Predictions of a model fitted to DFT for materials that may not exist (not calculations).

crystal & symmetry & system & functional & remark & result \\
\hline
RhSc$_3$(BO$_3$)$_4$ & R32 & - & ML-DFT (r2SCAN) & - & m$_e$* 4.2 m₀ \\
Ba$_2$LaBiO$_6$ & C2/m & substitutional N on the O site (N$_{O}$) & ML-r2SCAN with HSE06 band edges & further charges may be stable & trap level E$_t$ − E$_v$ (-/0) 2.03 eV \\
LuYMn4 & F-43m & - & ML-DFT (r2SCAN) & - & plasma energy ħω_p 1.98 eV \\
Cs2Te2O7 & C2/c & - & ML-DFT (r2SCAN) & without LO-TO splitting & highest phonon wavenumber at q = 0 (without LO–TO splitting) 828 cm-1 \\
AcAlO$_3$ & Pnma & - & ML-DFT (r2SCAN) & - & m$_e$* 0.53 m₀ \\
Mg2WTeO6 & P1 & - & ML-r2SCAN+U & - & effective mass (holes) 2.64 m₀ \\
Rb$_4$MgBr$_6$ & R$\bar{3}$c & - & ML-r2SCAN+rVV10 & - & compression modulus 16.7 GPa \\
La$_3$Ta$_3$Ag$_2$Ge & R$\bar{3}$m & - & ML-DFT (r2SCAN) & - & estimated bandgap 0.00 eV \\
cubic LaPt$_2$(111) on top of tetragonal NiF$_2$(101) & - & - & ML-r2SCAN+rVV10 with HSE06 band edges & this method failed a lab check & Schottky barrier Φ$_n$ 2.41 eV \\
TaCoAuSn & Cmmm & - & ML-DFT (r2SCAN) & - & estimated bandgap 0.00 eV \\
Be$_4$CN(0001) & R$\bar{3}$m & - & ML-DFT (r2SCAN) & - & γ$_{surf}$ 1.18 J/m^2 \\
Hf–Al–Zr–O–N glass (32.4 at.% Hf, 6.3 at.% Al, 3.4 at.% Zr, 12.2 at.% O and 45.8 at.% N) & - & - & ML-r2SCAN+rVV10 & a learned potential made the glass & material density 9.13 g cm⁻³ \\